Machine-learning estimates, not calculations

1. I4/mmm Pt2Si(100) on Fm-3m K2SnCl6(110): surrogate r²SCAN+rVV10 (remark: this method failed a lab check: work of separation) work per unit area to separate the interface into two free surfaces 0.4 J m⁻²
2. Pm-3m Fe4N(110) on Pm-3m TlBr(100): surrogate r²SCAN+rVV10 (remark: this method failed a lab check: work of separation) work per unit area to separate the interface into two free surfaces 0.8 J m⁻²